Estimates, from a fitted model

Columns: ML-estimated bulk modulus B [GPa]; ML-estimated formation enthalpy [eV/atom]; ML-estimated Debye temperature [K]; ML-estimated average atomic volume [Å³ per atom]; ML-estimated thermal conductivity k [W/(m K)]
ErAlSi4 | 92 -0.29 411 18.1 24
NbAg3S4 | 25.6 -0.52 182 25 1.1
Mn3B [Cmcm] | 174 -0.25 571 10.0 11
LiYbTe2O8 | 101 -1.96 401 12.2 4.1
Nd0.2Y0.8BO3 | 157 -3.43 542 11.4 3.3
V0.27Nb0.73 | 162 -0.02 285 17.1 25
Mg2Zr | 61 -0.08 351 22 22
Cd(GaH4)2 | 10.2 0.10 211 14.1 2.7
Br0.1Cl0.9CrO | 30.3 -1.92 330 16.2 7.7
Ba0.9La0.1FeO2.833 [Pm-3m] | 133 -2.36 441 12.9 4.8
Na3Te2F15 | 14.0 -2.41 212 16.4 1.7
Mg10Ni2Hf | 57 -0.11 352 20 26
Ba3Fe2(SiO4)3 | 94 -2.95 425 14.4 3.4
Si0.9Al0.1O1.984H0.019 | 74 -3.13 623 13.1 5.0
Sr3Sb2 | 34.6 -1.14 198 37 1.3
Cd2Sn | 45.9 -0.01 176 26 38